Properties predicted by machine learning for possibly hypothetical materials (not calculations)

We ran ML-HSE06 hybrid DFT on Sb incorporated on the Sn sublattice (Sb_Sn) in CaSn2O5 in P-1 (remark: further charges may be stable) and found that its (+/0) thermodynamic transition level above the valence band edge is 3.52 eV. We ran ML-r2SCAN with HSE06 band edges on S on the Mg site (S_Mg) in magnesium thioaluminate in I-4 (remark: further charges may be stable) and found that its (+/0) thermodynamic transition level above the valence band edge is 1.09 eV. When a vacant vanadium site (Va_V) in copper vanadium telluride in P-43m is calculated with ML-r2SCAN+rVV10 with HSE06 band edges (remark: further charges may be stable), the (+/0) thermodynamic transition level above the valence band edge is 0.23 eV. When Se incorporated on the P sublattice (Se_P) in alpha-cadmium diphosphide is calculated with ML-DD-RSH-CAM (remark: further charges may be stable), the (+/0) thermodynamic transition level above the valence band edge is 1.58 eV.